Estimated by a model fitted to DFT

Im-3m Nb(110) on R3m NiS(02-21)
functional: ML-estimated r2SCAN+rVV10
ideal work of separation: 4.08 J m⁻²

cubic HfW2(100)/B2 HoRh(100)
functional: ML-estimated r2SCAN+rVV10
ideal work of separation: 5.07 J m⁻²

cubic ScPd3(111)/monoclinic molybdenum dioxide (010)
functional: ML-estimated r2SCAN+rVV10
ideal work of separation: 2.21 J m⁻²

hcp lutetium(0001)/rhombohedral KDyS2(0001)
functional: ML-estimated r2SCAN+rVV10
remark: this method failed a lab check: work of separation
ideal work of separation: 0.31 J m⁻²

tetragonal molybdenum dioxide (100)/hexagonal LaGa2(0001)
functional: ML-estimated r2SCAN+rVV10
ideal work of separation: 2.7 J m⁻²

Sb(0001) on Li2O(110) (antifluorite structure)
functional: ML-estimated r2SCAN+rVV10
remark: this method failed a lab check: a work of adhesion's change between two substrates
ideal work of separation: 0.29 J m⁻²

Fm-3m Co2MnGe(100) on I4/mmm MoSi2(001)
functional: ML-estimated r2SCAN+rVV10
ideal work of separation: 4.5 J m⁻²

Fm-3m GdSb(100) on P213 FeSi(100)
functional: ML-estimated r2SCAN+rVV10
remark: this method failed a lab check: work of separation
ideal work of separation: 2.33 J m⁻²

orthorhombic rhodium(III) oxide (001)/cubic holmium oxide (110)
functional: ML-estimated r2SCAN+rVV10
ideal work of separation: 1.9 J m⁻²

cubic iron rhodium (100)/α-Ga(111)
functional: ML-estimated r2SCAN+rVV10
ideal work of separation: 3.33 J m⁻²

P63/mmc Ta4AlC3(0001) on Cmcm KCuO2(110)
functional: ML-estimated r2SCAN+rVV10
remark: this method failed a lab check: work of separation
ideal work of separation: 2.46 J m⁻²

cubic HfRu(110)/rhombohedral bismuth(01-15)
functional: ML-estimated r2SCAN+rVV10
ideal work of separation: 1.98 J m⁻²

orthorhombic Pt2Ge3(100)/hcp osmium(10-10)
functional: ML-estimated r2SCAN+rVV10
ideal work of separation: 3.78 J m⁻²

C15 NdMg2(111)/cubic tin telluride (100)
functional: ML-estimated r2SCAN+rVV10
remark: this method failed a lab check: work of separation
ideal work of separation: 1.76 J m⁻²

orthorhombic SrSn(010)/cubic SrHg(110)
functional: ML-estimated r2SCAN+rVV10
ideal work of separation: 0.76 J m⁻²

I4/mmm Pa(110) on Pnnm Zr2Se(010)
functional: ML-estimated r2SCAN+rVV10
ideal work of separation: 2.82 J m⁻²

hexagonal Hf5Ge3(10-10)/orthorhombic LaRh(001)
functional: ML-estimated r2SCAN+rVV10
ideal work of separation: 2.94 J m⁻²

Fm-3m LaP(100) on P-3m1 Hf2N2S(0001)
functional: ML-estimated r2SCAN+rVV10
ideal work of separation: 1.04 J m⁻²

trigonal Co2AlSi2(0001)/cubic aluminum phosphide (111)A
functional: ML-estimated r2SCAN+rVV10
remark: this method failed a lab check: work of separation
ideal work of separation: 1.9 J m⁻²

tetragonal AgLaOS(001)/orthorhombic bismuth indate (010)
functional: ML-estimated r2SCAN+rVV10
ideal work of separation: 1 J m⁻²

rhombohedral nickel subsulfide (10-11)/cubic gallium antimonide (100)
functional: ML-estimated r2SCAN+rVV10
remark: this method failed a lab check: work of separation
ideal work of separation: 0.98 J m⁻²

tetragonal trinickel phosphide (100)/marcasite-type nickel diantimonide (101)
functional: ML-estimated r2SCAN+rVV10
ideal work of separation: 2.23 J m⁻²

Pu2C3-type yttrium sesquicarbide (110)/tetragonal tantalum phosphide (001)
functional: ML-estimated r2SCAN+rVV10
ideal work of separation: 2.96 J m⁻²

cubic niobium monoxide (100)/tetragonal pentatungsten trisilicide (100)
functional: ML-estimated r2SCAN+rVV10
ideal work of separation: 3.1 J m⁻²